Estimates from a network trained on simulations

[ML-r²SCAN] PdAl (Pm-3m, cubic), V_Pd (q = 0), Pd-rich: formation energy E_f = 1.7 eV
[ML-r2SCAN+rVV10] BaLa2Si2S2 (R-3m, rhombohedral) (remark: without LO-TO splitting): top zone-centre optical mode = 377 cm⁻¹